Estimates, from a fitted model

Table. ML-estimated formation enthalpy [eV/atom].
RbNa6S3IO15 | -1.8
CrOF | -2.7
Sb0.46Bi0.54SI | -0.37
In3Cr7 intermetallic | 0.12
Te0.08Bi0.92S2 | -0.27
Rb3P4N3O15 | -1.7
AlAg3F6 (aluminum silver fluoride) | -2.2
Nd7Se6Cl9 | -2.5
Rb6As4S9 | -0.9
MnAl2 intermetallic | -0.22
LiFeF4 (lithium iron fluoride) | -2.8
Co5As4 (cobalt arsenide) | -0.27
Cmce MoF2 | -2.2
La6AgSbTe11 | -1.4
Al3SbAsP3 | -0.45
IrPd3 intermetallic | 0.08
Ni4Cu9 | -0.01
Na3Y2MnF11 (sodium yttrium manganese fluoride) | -3.7
KAgS (potassium silver sulfide) | -0.79
SbBr3O | -0.78
Zn0.1Cu0.9O (zinc copper oxide) | -0.8
NiZn2 intermetallic | -0.24
BaMgBi2S5 (barium magnesium bismuth sulfide) | -1.1
Ru0.95Fe0.05S1.97 (ruthenium iron sulfide) | -0.69
Cs3AuF6 (cesium gold fluoride) | -2.3
europium hafnate (Eu2Hf2O7) | -3.7
Al2CuS4 (aluminum copper sulfide) (Fd-3m) | -1.1
Ti2Fe3Ga intermetallic | -0.41
NdAl0.2Co0.8O2.985 (neodymium aluminum cobalt oxide) | -2.8
VPb3Cl11 | -1.2
Li3InN2 (lithium indium nitride) | -0.49
K9YbZn3O9 | -1.9